Machine-learning estimates (not simulated directly):

| Formula | Symmetry | Method | Predicted band gap [eV] |
|---|---|---|---|
| LiGaZrSn2Sb2O13 | C2221 | ML-HSE06 | 3.65 |
| monoclinic CuOF | C2/m | ML-HSE06 | 1.99 |
| tetragonal Cd3Y2Se3O12 | P-421m | ML-DD-r2SCANH with spin-orbit coupling | 5.83 |
| monoclinic NiMnV2O8 | P21/m | ML-HSE06 | 2.75 |